According to ML-r2SCAN+rVV10, the Fm-3m NaBr(110)/P-3m1 HfSe<sub>2</sub>(0001) interface (remark: this method failed a lab check) has a work of separation of 0.22 J/m^2. According to ML-r2SCAN meta-GGA, amorphous SiO2/HfO2 with an oxide layer of 50% La and 50% Sc, at 3.6×10¹⁴ cations/cm² (remark: a learned potential made the glass; this method failed a lab check; the HfO2 is largely crystalline) has a shift in threshold voltage of -0.418 V. At the ML-r2SCAN+rVV10 level, Fm-3m Al(111) on Pnma MoO3(100) (remark: this method failed a lab check) shows a work of separation of 1.95 J/m^2. At the ML-PBEsol+U level, triclinic PuMg<sub>6</sub>TiSeS<sub>8</sub>O (space group P-1, triclinic) shows an optical dielectric constant of 8.2. According to ML-r2SCAN+rVV10, the (2-1-13) facet of rhombohedral LaY<sub>2</sub>Ta<sub>2</sub>Pt<sub>4</sub>Au<sub>2</sub> (space group R-3, rhombohedral) has an E<sub>vac</sub> − E<sub>F</sub> of 3.81 eV. At the ML-r2SCAN+rVV10 level, monoclinic C<sub>18</sub>H<sub>15</sub>FO<sub>3</sub> (space group P2<sub>1</sub>, monoclinic) shows a m<sub>e</sub>* of 8.5 m_0. At the ML-r2SCAN meta-GGA level, La2ZrO2Se3 (space group Pnma) shows an α<sub>V</sub>/3 at 300 K of 11.5 ×10⁻⁶ K⁻¹. According to ML-r2SCAN+rVV10, Sb<sub>2</sub>Te<sub>3</sub> monolayer on a Sb(0001) electrode has an energy per unit area to separate the interface into unrelaxed slabs of 0.32 J/m^2. At the ML-r2SCAN+rVV10 level, (Al<sub>2</sub>O<sub>3</sub>)<sub>0.562</sub>(SiO<sub>2</sub>)<sub>0.297</sub>(CaO)<sub>0.141</sub> glass (remark: a learned potential made the glass) shows a tensile modulus of 121 GPa. At the ML-r2SCAN+rVV10 level, the Pm-3m PrHg(110)/P2<sub>1</sub>/c As<sub>2</sub>Se<sub>3</sub>(010) interface (remark: this method failed a lab check) shows a work of separation of 1.87 J/m^2. At the ML-DFT-LDA level, Y2Ir2Ga (space group C2/c) shows an incompressibility of 136 GPa. According to ML-r2SCAN meta-GGA, tetragonal K<sub>2</sub>YNb<sub>5</sub>O<sub>15</sub> (space group P4/mbm, tetragonal) (remark: without LO-TO splitting) has a maximum zone-center phonon frequency (no LO-TO splitting) of 922 cm-1. At the ML-r2SCAN meta-GGA level, tetragonal BeGeS<sub>2</sub>Cl<sub>2</sub> (space group I4<sub>1</sub>/a, tetragonal) shows a static ε<sub>r</sub> of 4.87. At the ML-r2SCAN+U, with PBEsol+U's ε∞ level, tetragonal dicalcium manganate (space group I4/mmm, tetragonal) shows a static ε<sub>r</sub> of 26.5. According to ML-r2SCAN+rVV10, the interface between NiAl(110) and Nb-terminated NbB<sub>2</sub>(0001) (remark: this method failed a lab check) has a work of separation of 4.38 J/m^2. At the ML-r2SCAN with hybrid band edges level, InAlAs<sub>2</sub> with an a-Lu<sub>0.6</sub>La<sub>0.4</sub>O<sub>1.5</sub> overlayer (remark: a learned potential made the glass; this method failed a lab check) shows an electron tunneling barrier of 1.80 eV. According to ML-r2SCAN+rVV10, the (10-14) facet of rhombohedral ordered CaTe<sub>0.5</sub>S<sub>0.5</sub> (space group R-3m, rhombohedral) has an ionization potential of 4.52 eV. According to ML-r2SCAN+rVV10, the Cmc2<sub>1</sub> Si<sub>2</sub>N<sub>2</sub>O(010)/P-4m2 AlInP<sub>2</sub>(100) [zincblende (110)] interface (remark: this method failed a lab check) has a work of separation of 1.68 J/m^2. According to ML-r2SCAN meta-GGA, the (001) surface of ZnWO4 (space group I41/a) has an ionization potential of 8.11 eV. At the ML-r2SCAN+rVV10 level, GaSe monolayer on a Td-WTe<sub>2</sub> electrode shows an energy per unit area to separate the interface into unrelaxed slabs of 0.23 J/m^2. According to ML-r2SCAN+rVV10, monolayer SnS on Ru(10-11) has an energy per unit area to separate the interface into unrelaxed slabs of 3.18 J/m^2. According to ML-r2SCAN meta-GGA, the CoZn<sub>13</sub>/GaAs(100) contact has an interface energy of 0.77 J/m^2. According to ML-r2SCAN+rVV10, (SiO<sub>2</sub>)<sub>0.649</sub>(Al<sub>2</sub>O<sub>3</sub>)<sub>0.291</sub>(B<sub>2</sub>O<sub>3</sub>)<sub>0.061</sub> glass (remark: a learned potential made the glass) has a tensile modulus of 81 GPa. According to an ML model of a dielectric-dependent hybrid + spin-orbit coupling, NaTa0.25Nb0.75O3/AgTaO3 on PbZr0.25Ti0.75O3(001) (remark: this method failed a lab check) has a conduction-band offset (AgTaO<sub>3</sub> minus NaTa<sub>0.25</sub>Nb<sub>0.75</sub>O<sub>3</sub>) of 0.44 eV.